Estimates, from a fitted model

# ML-estimated volume per atom [Å³]; ML-estimated melting point [K]; ML-estimated shear modulus [GPa]
Ca2Si3O8 | 10.5 1700 80
YB2BrO4 | 13.5 1400 39
TlCoZrClO4 | 15.3 1500 31
LiCuPO4 | 10.3 1200 45
V2PdO4Tl2 (Pnma) | 14.7 1400 34
Ce3CrBi5 | 29 1400 22
KZnMoHO5 | 14.2 960 20
ZrCe2Cu | 26 950 15
La0.9Ce0.1Pb3 (Pm-3m) | 30 1300 18
MnCrB | 9.4 2000 160
N0.96P0.04 | 17.9 120 2.3
Sm2Pt2O7 | 12.4 2000 90
La4Co0.2Ge20Fe2.8 | 19.5 1100 46
PdTaRh2 (Fm-3m) | 14.6 2100 120
LiSi5O4NH8 (P1) | 12.6 530 11
CaSnGe3O9 | 13.4 1700 43
Sm0.96Tb0.04C6N9 | 14.5 830 17
Sr3Cu3As4O16 | 13.9 1400 32
CsHfCuSe3 | 26 1400 21
CdBrO2 | 17.7 870 17
KBeFeF6 | 14.0 890 19
InF4 | 13.4 770 25
AgEuV4O12 | 13.9 1300 32
Zn2PClO4 | 14.1 1200 29
KCuBiBr3O5 | 20 750 13
DyInP0.6Pd1.4 | 19.3 1500 44
NaCa4Ge3S10Cl | 23 1200 19
Sr2Hg3Cu7O14 | 13.2 1300 30
KScSiO4 | 13.4 1700 51
Ge2SbSN3Cl10 | 27 350 5.2
NaIn2PSe2 | 27 1100 14
CoNiPC8O8 | 16.5 870 16